ML estimates (not simulated directly).

Task: estimate the ML-HSE06, on the structure from r²SCAN+U+rVV10 result for Sr8Au4ClO8F3 in R-3m.
Answer: ε_inf 3.59

Task: estimate the ML-HSE06 result for Cs1 N3 O11 W1 in P21.
Answer: ε_inf 2.43

Task: estimate the ML-HSE06 result for Au2 O16 Ra1 S4 in C2/m.
Answer: ε_inf 2.81

Q: What does ML-r2SCAN give for Cs6Na3H2C3I4 in Imma?
A: The clamped-ion permittivity ε∞ computed with the r2SCAN functional is 2.95.

Q: What does ML-r²SCAN+U+rVV10 and HSE06 give for Fe1 I3 Tl1 in Pnma?
A: The ε_inf is 5.63.

Q: What does ML-r2SCAN give for SrCaF4 in Cmc21?
A: The clamped-ion permittivity ε∞ computed with the r2SCAN functional is 2.12.

Q: What does ML-r2SCAN give for Na1 O8 Pa2 Ta1 in P-42m?
A: The clamped-ion permittivity ε∞ computed with the r2SCAN functional is 5.03.

Q: What does ML-HSE06 give for Ba1 F8 Li4 Mg1 in P3?
A: The ε_inf is 2.05.